ML-HSE06 with spin–orbit coupling predicts that Al0.875Ga0.125P0.6875Sb0.3125/Al0.8125Ga0.1875P on GaP(001) (remark: this method failed a lab check) has a barrier height for holes going from Al<sub>0.875</sub>Ga<sub>0.125</sub>P<sub>0.6875</sub>Sb<sub>0.3125</sub> to Al<sub>0.8125</sub>Ga<sub>0.1875</sub>P of 1.12 eV.

ML-HSE06 with spin–orbit coupling gives the Ge<sub>0.96875</sub>Si<sub>0.03125</sub>–ZnSe<sub>0.75</sub>S<sub>0.25</sub> heterointerface, (110) orientation, at the in-plane lattice constant of In<sub>0.75</sub>Ga<sub>0.25</sub>P (remark: this method failed a lab check) a barrier height for holes going from Si<sub>0.03125</sub>Ge<sub>0.96875</sub> to ZnS<sub>0.25</sub>Se<sub>0.75</sub> of 1.60 eV.

ML-HSE06 with spin–orbit coupling gives the Cd<sub>0.4375</sub>Zn<sub>0.5625</sub>Se–MgTe<sub>0.0625</sub>Se<sub>0.9375</sub> heterointerface, (001) orientation, at the in-plane lattice constant of InP (remark: this method failed a lab check) a barrier height for holes going from Zn<sub>0.5625</sub>Cd<sub>0.4375</sub>Se to MgSe<sub>0.9375</sub>Te<sub>0.0625</sub> of 0.53 eV.

ML-HSE06 with spin–orbit coupling predicts that Zn0.5Mg0.5S0.5Se0.25Te0.25/Al0.875Ga0.125As on GaAs(110) (remark: this method failed a lab check) has a barrier height for holes going from Zn<sub>0.5</sub>Mg<sub>0.5</sub>S<sub>0.5</sub>Se<sub>0.25</sub>Te<sub>0.25</sub> to Al<sub>0.875</sub>Ga<sub>0.125</sub>As of -0.63 eV.